Task: estimate the ML-r²SCAN result for a ScPt$_3$/InP(110) Schottky junction.
Answer: interfacial energy per unit area (γ$_{int}$) 0.41 J m⁻²

Q: What does ML-r²SCAN give for a Ti$_3$Ir/a-ZrO$_2$ stack, interfacial oxygen 2 nm⁻² (remark: a learned potential made the glass)?
A: The rigid work of separation is 4.40 J m⁻².

Q: What does ML-r2SCAN with HSE06 band edges give for Al on Zr's site in Pb4ZrTi3O12 in I4mm (remark: further charges may be stable)?
A: The transition level ε(0/1−) measured from the VBM is 0.17 eV.

Q: What does ML-r²SCAN give for the (001) face of RhRu$_4$Al$_3$Y$_2$ in #119?
A: The workfunction is 3.18 eV.

Q: What does ML-r²SCAN give for MoNi6Si in Cmmm?
A: The predicted bandgap energy is 0.00 eV.

Q: What does ML-r²SCAN give for the (11$\bar{2}$0) face of Ni$_4$LaCaSi$_2$ in #187?
A: The surface energy is 1.48 J m⁻².

Q: What does ML-r2SCAN+U give for the (100) surface of MoHf2O6 in P42/mnm (from the bulk band edges)?
A: The ionisation energy is 6.43 eV.

Task: estimate the ML-r2SCAN+rVV10 result for SrLaSnSb3As in Pmm2.
Answer: formation enthalpy -0.82 eV per atom

Q: What does ML-r²SCAN give for a-Si$_{0.72}$La$_{0.28}$O$_{0.475}$N$_{0.923}$ (remark: a learned potential made the glass)?
A: The DC dielectric constant is 13.7.

Task: estimate the ML-r2SCAN+rVV10 result for the (001) face of Ga$_3$CuSe$_5$ in #1.
Answer: surface energy 0.61 J m⁻²

Task: estimate the ML-HSE06+SOC result for Si0.46875Ge0.53125/Si0.96875Ge0.03125 on Ge(001) (remark: this method failed a lab check).
Answer: ΔE$_v$ (Si$_{0.46875}$Ge$_{0.53125}$ relative to Si$_{0.96875}$Ge$_{0.03125}$) 0.23 eV

Task: estimate the ML-r²SCAN result for Pd$_3$Sr$_2$O$_8$ in #166.
Answer: shear modulus 42.2 GPa